Rough figures, taken from calculations and perturbed at random.

We report the approximate HSE06 pair binding energy (neutral defects, energy cost of separating the pair) for the complex formed by F substituting for O and F substituting for O (F$_{\mathrm{O}}$–F$_{\mathrm{O}}$) in romarchite (SnO) as -0.56 eV.
The entry for In on Hf's site next to Ti on Hf's site in monoclinic HfO2 (P21/c) records the approximate HSE06 pair binding energy (neutral defects, energy cost of separating the pair) as 0.1 eV.
The approximate HSE06 value of the pair binding energy (neutral defects, energy cost of separating the pair) for the complex formed by Al substituting for Si and P substituting for C (Al$_{\mathrm{Si}}$–P$_{\mathrm{C}}$) in 4H-SiC (P6$_{3}$mc, #186) is about 3.42 eV.
Evaluating the pair binding energy (neutral defects, energy cost of separating the pair) for the complex formed by Mg substituting for Ga and a native Ga interstitial (Mg$_{\mathrm{Ga}}$–Ga$_{\mathrm{i}}$) in beta-Ga$_{2}$O$_{3}$ (C2/m, #12) with approximate HSE06 gives 3.6 eV.
What does approximate HSE06 give for the pair binding energy (neutral defects, energy cost of separating the pair) of the complex formed by Be substituting for Ga and Mg substituting for Ga (Be$_{\mathrm{Ga}}$–Mg$_{\mathrm{Ga}}$) in wurtzite GaN? 0.37 eV.
The table lists the approximate HSE06 pair binding energy (neutral defects, energy cost of separating the pair) for the complex formed by a substitutional Ga dopant and a F interstitial defect (Ga$_{\mathrm{Si}}$–F$_{\mathrm{i}}$) in diamond cubic Si (Fd-3m, #227) as 1.9 eV.
The approximate HSE06 result for the pair binding energy (neutral defects, energy cost of separating the pair) of the complex formed by Al substituting for Hf and Ga substituting for Hf (Al$_{\mathrm{Hf}}$–Ga$_{\mathrm{Hf}}$) in monoclinic HfZrO$_{4}$ (Pc, #7, ordered arrangement of the alloy atoms) (remark: the host may rearrange around Al_Hf–Ga_Hf(0)) is 2.27 eV.
Based on approximate HSE06, the pair binding energy (neutral defects, energy cost of separating the pair) for the complex formed by O substituting for P and Zn substituting for In (O$_{\mathrm{P}}$–Zn$_{\mathrm{In}}$) in cubic InP (F-43m, #216) is estimated at about 2.0 eV.
The predicted pair binding energy (neutral defects, energy cost of separating the pair) for the complex formed by Mg substituting for Si and P substituting for Si (Mg$_{\mathrm{Si}}$–P$_{\mathrm{Si}}$) in 4H-SiC, using approximate HSE06, is 2.90 eV.
The approximate HSE06 pair binding energy (neutral defects, energy cost of separating the pair) for the complex formed by a Ga antisite on the As site and a Li interstitial defect (Ga$_{\mathrm{As}}$–Li$_{\mathrm{i}}$) in zinc-blende GaAs is 1.03 eV.
The short answer is that the approximate HSE06 pair binding energy (neutral defects, energy cost of separating the pair) for the complex formed by a substitutional Sb dopant and an O interstitial defect (Sb$_{\mathrm{Ge}}$–O$_{\mathrm{i}}$) in diamond-cubic Ge (Fd-3m, #227) is 0.13 eV.
For reference, the approximate HSE06 pair binding energy (neutral defects, energy cost of separating the pair) for the complex formed by Cl substituting for Te and Na substituting for Cd (Cl$_{\mathrm{Te}}$–Na$_{\mathrm{Cd}}$) in zinc-blende CdTe is about 2.38 eV.
Based on approximate HSE06, the pair binding energy (neutral defects, energy cost of separating the pair) for the complex formed by P substituting for Se and Ta substituting for W (P$_{\mathrm{Se}}$–Ta$_{\mathrm{W}}$) in 2H-WSe$_{2}$ is estimated at about 0.28 eV.
As for the complex formed by a substitutional Al dopant and a substitutional N dopant (Al$_{\mathrm{Ge}}$–N$_{\mathrm{Ge}}$) in Ge-I, the pair binding energy (neutral defects, energy cost of separating the pair) with approximate HSE06 comes out at about 1.77 eV.
For the complex formed by Sc substituting for Hf and an O vacancy defect (Sc$_{\mathrm{Hf}}$–v$_{\mathrm{O}}$) in monoclinic HfZrO$_{4}$ (Pc, #7, ordered arrangement of the alloy atoms), approximate HSE06 gives the pair binding energy (neutral defects, energy cost of separating the pair) as 3.3 eV.
